Machine-learning estimates, not calculations

trigonal TiTe2(0001) deposited on tetragonal Ti3Ge(110) by ML-r2SCAN+rVV10 -> work of separation 1.36 J/m²
Au(111) in contact with Ti2N(101) by ML-r2SCAN+rVV10 (remark: this method has passed no lab check, and failed one on pairs that react) -> work of separation 3.04 J/m²
cubic Ge(100) deposited on orthorhombic SrZrO3(001) by ML-r2SCAN+rVV10 -> work of separation 1.21 J/m²
orthorhombic FeB(210) deposited on orthorhombic SrHfO3(010) by ML-r2SCAN+rVV10 (remark: this method failed a lab check: work of separation) -> work of separation 1.33 J/m²
cubic Nb3Au(100) deposited on orthorhombic Pd7Se4(010) by ML-r2SCAN+rVV10 -> work of separation 3.97 J/m²
hexagonal Ho(0001) deposited on hexagonal CaIn2P2(0001) by ML-r2SCAN+rVV10 (remark: this method failed a lab check: work of separation) -> work of separation 2.41 J/m²
P6/mmm HfB2(10-11) on P63/mmc TaS2(0001) by ML-r2SCAN+rVV10 -> work of separation 1.77 J/m²
orthorhombic RuP2(010) deposited on orthorhombic Ag2SO4(001) by ML-r2SCAN+rVV10 -> work of separation 1.52 J/m²
cubic Cr3Si(100) deposited on cubic DyNiSb(100) by ML-r2SCAN+rVV10 (remark: this method failed a lab check: work of separation) -> work of separation 3.29 J/m²
hexagonal AuSn(0001) deposited on monoclinic MoO2(010) by ML-r2SCAN+rVV10 -> work of separation 0.77 J/m²
P42/mnm SnO2(100) on R-3c GaF3(01-12) by ML-r2SCAN+rVV10 -> work of separation 1.21 J/m²
cubic PrB6(111) deposited on cubic Ni(111) by ML-r2SCAN+rVV10 -> work of separation 3.05 J/m²